Within ML-DFT-r2SCAN, PbV2O7 (space group P-31c) is found to have a shear modulus of 19 GPa. tetragonal P4C5 (space group I4/m) was studied in ML-DFT-r2SCAN (remark: without LO-TO splitting), where its highest zone-center phonon frequency equals 1133 cm-1. C2/m Ni3Sn4(001) on I-42m Cu2HgGeS4(110) was studied in ML-r²SCAN+rVV10 with HSE06 band edges (remark: this method failed a lab check), where its electron barrier equals 0.4 eV. Th2Si9Pd (space group Fm-3m) was studied in ML-r²SCAN+rVV10, where its formation energy equals -0.3 eV/atom.